A vacancy on the O sublattice (V_{O}) in Fe2SiO4 in #70 was studied in ML-r²SCAN with HSE06 band edges (remark: further charges may be stable), where its (1+/0) donor level above the valence band equals 1.2 eV. Li at an interstitial site (Li_{i}) in NaCl-type KH was studied in ML-HSE06 hybrid DFT (remark: further charges may be stable), where its (1+/0) donor level above the valence band equals 4.4 eV. A Cr dopant on a Ti site (Cr_{Ti}) in AgCd2TlTiTe5 in #148 was studied in ML-r²SCAN with HSE06 band edges (remark: further charges may be stable), where its (1+/0) donor level above the valence band equals 0.1 eV. Within ML-DD-RSH-CAM, a vacancy on the O sublattice (V_{O}) in AgYOS in #129 (remark: further charges may be stable) is found to have a (1+/0) donor level above the valence band of 2.3 eV. Within ML-HSE06 hybrid DFT, an Y self-interstitial (Y_{i}) in yttrium protactinium selenide (YPaSe4) in #12 (remark: further charges may be stable) is found to have a (1+/0) donor level above the valence band of 1.8 eV. A P-on-F antisite defect (P_{F}) in MgSrPF in #129 was studied in ML-r²SCAN with HSE06 band edges (remark: further charges may be stable), where its (1+/0) donor level above the valence band equals 0.9 eV. Within ML-r²SCAN with HSE06 band edges, a F dopant on an O site (F_{O}) in GaSbO3 in #9 (remark: further charges may be stable) is found to have a (1+/0) donor level above the valence band of 3.1 eV. A Sb dopant on a Ge site (Sb_{Ge}) in GeS2 in #43 was studied in ML-HSE06 hybrid DFT (remark: further charges may be stable), where its (1+/0) donor level above the valence band equals 1.8 eV. Br on S's site in IrS2 in Pnma was studied in ML-HSE06 hybrid DFT (remark: further charges may be stable), where its (1+/0) donor level above the valence band equals 1.1 eV. A F dopant on an O site (F_{O}) in bismuth gallium oxide (Bi25GaO39) in #1 was studied in ML-HSE06 hybrid DFT (remark: further charges may be stable), where its (1+/0) donor level above the valence band equals 3.2 eV. Within ML-DD-RSH-CAM, S on Pd's site in Pd3Sc2S6 in I-43m (remark: further charges may be stable) is found to have a (1+/0) donor level above the valence band of 0.8 eV. Within ML-r²SCAN with HSE06 band edges, O vacancy in Ca4Si2O7F2 in P21/c (remark: further charges may be stable) is found to have a (1+/0) donor level above the valence band of 3.3 eV.